Surrogate-model predictions

HoTl (100) on an Au (100) substrate by ML-estimated r2SCAN+rVV10 -> ideal work of separation 3.38 J/m²
Ta₂C (0001) on a Sn (101) substrate by ML-estimated r2SCAN+rVV10 -> ideal work of separation 3.36 J/m²